At the ML-r2SCAN with HSE06 band edges level, AlGaN2(0001) covered by NiSi2 (remark: this method failed a lab check) shows an electron Schottky barrier of 1.4 eV. At the ML-r2SCAN with HSE06 band edges level, diamond(001) covered by NiB (remark: this method failed a lab check) shows an electron Schottky barrier of 4.5 eV. At the ML-r2SCAN with HSE06 band edges level, O-terminated diamond(001) covered by PtSn (remark: this method failed a lab check) shows an electron Schottky barrier of 3.1 eV. According to ML-r2SCAN with HSE06 band edges, GaAs(110) covered by MgLa (remark: this method failed a lab check) has an electron Schottky barrier of 0.6 eV. At the ML-r2SCAN with HSE06 band edges level, AlGaN2(10-10) covered by MoIr3 (remark: this method failed a lab check) shows an electron Schottky barrier of 2.1 eV. At the ML-r2SCAN with HSE06 band edges level, AlGaN2(000-1) covered by Nb2AlC (remark: this method failed a lab check) shows an electron Schottky barrier of 1.9 eV. At the ML-r2SCAN with HSE06 band edges level, Pt3Si on 4H-SiC(0001) (remark: this method failed a lab check) shows an electron Schottky barrier of 1.9 eV. According to ML-r2SCAN with HSE06 band edges, Si(111) covered by ScZn, with F segregation (remark: this method failed a lab check) has an electron Schottky barrier of 0.2 eV. At the ML-r2SCAN with HSE06 band edges level, Ge(110) covered by CaBi2 (remark: this method failed a lab check) shows an electron Schottky barrier of 0.6 eV. According to ML-r2SCAN with HSE06 band edges, β-Ga2O3(-201) covered by ScCu (remark: this method failed a lab check) has an electron Schottky barrier of -0.3 eV. At the ML-r2SCAN with HSE06 band edges level, Si(110) covered by TaPd3, with Ge segregation (remark: this method failed a lab check) shows an electron Schottky barrier of 0.6 eV. At the ML-r2SCAN with HSE06 band edges level, O-terminated diamond(111) covered by ScNi (remark: this method failed a lab check) shows an electron Schottky barrier of 4.0 eV. At the ML-r2SCAN with HSE06 band edges level, InGaAs2(110) covered by RhTe (remark: this method failed a lab check) shows an electron Schottky barrier of 0.0 eV. At the ML-r2SCAN with HSE06 band edges level, O-terminated diamond(001) covered by TiNi2Ga (remark: this method failed a lab check) shows an electron Schottky barrier of 3.0 eV. According to ML-r2SCAN with HSE06 band edges, GaN(10-10) covered by HfRh (remark: this method failed a lab check) has an electron Schottky barrier of 0.7 eV. According to ML-r2SCAN with HSE06 band edges, diamond(110) covered by ZrRh3 (remark: this method failed a lab check) has an electron Schottky barrier of 4.2 eV. According to ML-r2SCAN with HSE06 band edges, NbSn2 on H-terminated diamond(001) (remark: this method failed a lab check) has an electron Schottky barrier of 4.9 eV. According to ML-r2SCAN with HSE06 band edges, F-terminated diamond(111) covered by ScGe (remark: this method failed a lab check) has an electron Schottky barrier of 0.7 eV. According to ML-r2SCAN with HSE06 band edges, Si(110) covered by ErBi, with As segregation (remark: this method failed a lab check; 4f levels left out) has an electron Schottky barrier of 0.4 eV. At the ML-r2SCAN with HSE06 band edges level, ZnO(0001) covered by YB2 (remark: this method failed a lab check) shows an electron Schottky barrier of -0.4 eV. At the ML-r2SCAN with HSE06 band edges level, 4H-SiC(000-1) covered by TiNi2Ga (remark: this method failed a lab check) shows an electron Schottky barrier of 1.2 eV. According to ML-r2SCAN with HSE06 band edges, GaN(000-1) covered by ZrB12 (remark: this method failed a lab check) has an electron Schottky barrier of -0.1 eV. According to ML-r2SCAN with HSE06 band edges, Ge(110) covered by TiPt8 (remark: this method failed a lab check) has an electron Schottky barrier of 0.6 eV. At the ML-r2SCAN with HSE06 band edges level, NbCrN on 4H-SiC(000-1) (remark: this method failed a lab check) shows an electron Schottky barrier of 1.5 eV.